Estimates, from a fitted model

For each compound: ML-estimated enthalpy of formation [eV/atom]; ML-estimated hardness [GPa]
strontium arsenide (Sr$_3$As$_2$): -1.24 2.0
TeP: 0.02 1.6
intermetallic TaTi$_2$: -0.02 3.3
P21/c K3LiTe2: -1.22 0.57
Mn$_3$Eu$_3$SbGe$_3$O$_{12}$: -2.38 5.7
P63/mcm Ba5P3F: -1.65 2.3
CuPH$_3$O$_5$: -1.55 3.7
Nb2Ge2Bi2P2O9: -1.87 6.2
holmium zirconium sulfide (Ho$_2$Zr$_2$S$_7$): -2.05 4.1
rhombohedral ZnS$_3$C (R$\bar{3}$c, No. 167): -0.32 2.1
Zr(TeO$_4$)$_2$: -1.79 9
thulium titanium thallium oxide (TmTiTl$_3$O$_8$): -1.99 5.8
monoclinic yttrium ruthenium fluoride (YRuF$_7$) (P2$_1$, No. 4): -3.01 4.1
Si$_4$Ag$_{15}$: 0.05 3.0
chromium tungsten oxide (Cr$_{0.8}$W$_{0.2}$O$_3$): -1.66 3.2
ZrNiF6: -3.33 3.0